Rough figures, taken from calculations and perturbed at random

zinc-blende GaAs (F-43m, No. 216), tin–arsenic complex (Sn_Ga–As_Ga)
functional: approximate HSE
transition level above valence band (+2/+1): 0.45 eV

monoclinic HfO2, yttrium–lutetium complex (Y_Hf–Lu_Hf)
functional: approximate HSE
remark: the host may rearrange around Lu_Hf–Y_Hf(+1)
transition level above valence band (+1/0): -0.24 eV

4H-SiC, complex of a carbon vacancy and silicon-site vanadium
functional: approximate HSE
transition level above valence band (0/-1): 1.62 eV

diamond cubic Si (Fd-3m), P on Si's site next to interstitial H
functional: approximate HSE
transition level above valence band (+2/0): -0.46 eV

α-Al2O3 (R-3c, No. 167), vacancy–fluorine complex (V_Al–F_O)
functional: approximate HSE
transition level above valence band (-1/-2): 2.19 eV

monoclinic ZrO2 (P2_1/c, No. 14), silicon–nitrogen complex (Si_Zr–N_O)
functional: approximate HSE
remark: N_O–Si_Zr(+5) can rearrange into a lower defect; N_O–Si_Zr(+5) may not be converged; N_O–Si_Zr(+4) has rearranged away from the named sites
transition level above valence band (+5/+4): 0.81 eV

h-BN, magnesium–magnesium complex (Mg_B–Mg_B)
functional: approximate HSE
remark: Mg_B–Mg_B can rearrange into a lower defect
transition level above valence band (0/-2): 2.87 eV

wurtzite GaN (P6_3mc, No. 186), tin–lithium complex (Sn_Ga–Li_Ga)
functional: approximate HSE
transition level above valence band (0/-1): 0.62 eV

cubic Y2O3 (Ia-3, No. 206), vacancy–calcium complex (V_O–Ca_Y)
functional: approximate HSE
transition level above valence band (+1/0): 3.81 eV